Cs2BaUSe4 (cesium barium uranium selenide) in P2/m, (1 1 0) surface plane; ML-DFT (r2SCAN); ionization potential 3.26 eV
Tb6MoS2O18 in R-3, Tb migration by the vacancy mechanism, charge: 3, path: the easiest; ML-HSE06 on a learned potential's paths; migration barrier 2.30 eV
Cu7Mn2Li3Si3O18 in Pc; ML-r2SCAN+U; hole mass 10.4 m_e
In0.5Ga0.5As/In0.3125Al0.6875P on InP(001); ML-HSE06+SOC (remark: this method failed a lab check); hole barrier from the first layer into the second 0.53 eV
Ra5Sb2Te2 in I-43m, (1 0 0) surface plane; ML-r2SCAN+rVV10; ionization potential 3.30 eV
SnNb3O9 (tin niobium oxide) in Cc; ML-r2SCAN+U; shear modulus 64 GPa
ScLi3Br4Cl2 in C2; ML-DFT (r2SCAN); shear modulus 11.4 GPa
Ti3GeO8 in C222, Cl on O's site; ML-hybrid DFT (HSE06) (remark: further charges may be stable); transition level above valence band (+1/0) 3.79 eV
AgNpO5C in Pmn21, (1 1 0) surface plane, from the bulk band edges; ML-DFT (r2SCAN); ionization potential 5.92 eV
Mo18La6Li8P4S39 in C2/c; ML-r2SCAN+D4; estimated band gap 1.05 eV
intermetallic KAuSn3 in I4mm, (1 0 2) surface plane; ML-DFT (r2SCAN); surface energy 0.46 J/m2
CrMn3P4 in Pm; ML-hybrid DFT (HSE06); estimated band gap 0.00 eV